Neural-network predictions (not simulated directly).

With ML-r2SCAN+rVV10, we obtain for monoclinic Gd4PdTeSe2 (space group P2/m, no. 10) a plasma frequency of 2.51 eV. With ML-r2SCAN meta-GGA, we obtain for La3IrAu (space group Cmcm) a plasma frequency of 2.79 eV. With ML-r2SCAN meta-GGA, we obtain for tetragonal YRh6Al (space group P4/mmm, no. 123) a plasma frequency of 4.34 eV. With ML-r2SCAN meta-GGA, we obtain for monoclinic Ca3Nb8Ru6C12 (space group P2_1/c, no. 14) a plasma frequency of 2.10 eV. With ML-r2SCAN, from the Fermi surface, we obtain for orthorhombic Ba5ZnIn (space group Cmcm, no. 63) a directionally averaged Drude plasma energy of 1.55 eV. Calculations on rhombohedral Ti2Au3Pt2 (space group R-3m, no. 166) with ML-r2SCAN meta-GGA yield a plasma frequency of 3.22 eV. With ML-r2SCAN meta-GGA, we obtain for tetragonal Sc5TlGa2 (space group I4/mcm, no. 140) a plasma frequency of 1.60 eV. With ML-r2SCAN meta-GGA, we obtain for Mg6RhSn2 (space group P-62m) a plasma frequency of 4.61 eV. With ML-r2SCAN meta-GGA, we obtain for monoclinic Na11YB3Pd2 (space group C2/m, no. 12) a plasma frequency of 3.56 eV. With ML-r2SCAN meta-GGA, we obtain for hexagonal Co3Pb2 (space group P-6m2, no. 187) a plasma frequency of 3.94 eV. Calculations on ZrSiBi (space group I4/mmm) with ML-r2SCAN+rVV10 yield a plasma frequency of 4.52 eV. Calculations on orthorhombic SrCa2Mg21Ag15 (space group Imm2, no. 44) with ML-r2SCAN meta-GGA yield a plasma frequency of 4.58 eV.